Surrogate-model predictions for materials that may not exist (not first-principles results)

Crystal  Functional  Remark  Dielectric constant κ (static)
non-crystalline silicon calcium titanium zinc oxide (Si0.57Ca0.21Ti0.14Zn0.08O1.71)  ML-DFT-r2SCAN  a learned potential made the glass  8.0